LiAsTeO6 in R3, no. 146, at T = 300 K | ML-r2SCAN+rVV10 | isotopically pure lattice thermal conductivity: 20.3 W/m·K
Y6Ga3Al intermetallic in I4/mcm, no. 140 | ML-r2SCAN | predicted band gap: 0.00 eV
Sr6P3N in R-3, no. 148, at T = 300 K | ML-r2SCAN+rVV10 | isotopically pure lattice thermal conductivity: 2.56 W/m·K
cesium yttrium neptunium sulfide (Cs2Y2NpS6) in C2/m, no. 12 | ML-r2SCAN | ion-clamped dielectric constant (r²SCAN): 4.49
Mn2AtBrCl2 in R3m, no. 160 | ML-HSE06 | predicted band gap: 3.18 eV
amorphous Si0.844N0.156:H (36 at.% H, ρ = 2.088 g/cm³) | ML-r2SCAN+rVV10 (remark: a learned potential made the glass) | formation energy relative to the pure elements: -0.02 eV atom⁻¹
6H-SiC(000-1) contacted by YGa6 | ML-r2SCAN | specific interfacial energy: 1.42 J/m^2
Mg2SiO4(010) (Pnma) with a RbI(100) (Fm-3m) overlayer, lattice match 2 | ML-r2SCAN+rVV10 with HSE06 band edges | valence band discontinuity ΔE_v (positive if higher in the film): 1.19 eV
bismuth rhodium oxide (BiRh3O6) in Cmmm, no. 65 | ML-HSE06 | predicted band gap: 0.00 eV
HgIn4P4Se in R3m, no. 160, C_P center | ML-HSE06 (remark: further charges may be stable) | ε(+/0) − E_v: 0.01 eV
PbSnO3/Ag0.5K0.5NbO3 heterojunction, strained to SrTiO3 (001) | an ML model of a dielectric-dependent hybrid with spin–orbit coupling (remark: this method failed a lab check) | conduction band discontinuity ΔE_c (positive if higher in the second layer): -0.72 eV
Cs2K2HgBi2 intermetallic in R-3m, no. 166 | ML-r2SCAN+rVV10 | effective mass of holes: 1.60 m₀
Sc2MgAlRh4 intermetallic in R-3m, no. 166 | ML-r2SCAN | bulk modulus B: 159 GPa
hafnium titanium rhodium nitride (Hf2Ti7RhN10) in Pbam, no. 55 | ML-r2SCAN | bulk modulus B: 280 GPa
bismuth aluminum oxide (BiAlO3) in R3c, no. 161, Te_O center | ML-HSE06 (remark: further charges may be stable) | ε(+/0) − E_v: 1.98 eV
CaLa2YIO5 in P4/mmm, no. 123 | ML-HSE06 | optical dielectric constant: 3.98
SrTi intermetallic in Cmcm, no. 63, paired Ti-on-Sr and Sr-on-Ti antisites, charge: 0 | ML-r2SCAN | ΔE for site exchange of a nearby atom pair: 2.07 eV
amorphous SiAlBMgOx (Si:Al:B:Mg = 65:22:7:6) | ML-r2SCAN with HSE06's shift (remark: a learned potential made the glass; this method failed a lab check) | predicted band gap energy by the Tauc method: 6.81 eV
Ca11Si4O18S in I4/mmm, no. 139 | ML-r2SCAN | effective mass of holes: 4.0 m₀
β-Ga2O3(100) contacted by Ru2B3 | ML-r2SCAN | specific interfacial energy: 1.00 J/m^2
Al7O2F17 in C2/c, no. 15 | ML-r2SCAN | CBM effective mass: 0.60 m₀
HfN2 in C2/m | ML-r2SCAN | CBM effective mass: 0.69 m₀
CaFe2O4-type BaGd2O4, paired Gd-on-Ba and Ba-on-Gd antisites, charge: 0 | ML-r2SCAN | ΔE for site exchange of a nearby atom pair: 1.78 eV
SnP4O12 in Pbcn, no. 60, O_i migration, ion charge: 2, path: the easiest | ML-r2SCAN on a learned potential's paths | migration barrier E_m: 0.95 eV